| compound | symmetry | case | theory | ionization potential [eV] |
|---|---|---|---|---|
| BaSn(BO3)2 | R-3 | (0001) surface, from the bulk band edges | ML-DFT-r2SCAN | 4.2 |